# ML estimates for materials that may not exist (not simulated directly)

[ML-r²SCAN+rVV10] monoclinic Zr4SiTe5 in C2/m, (100) face: γ_surf = 0.4 J m⁻²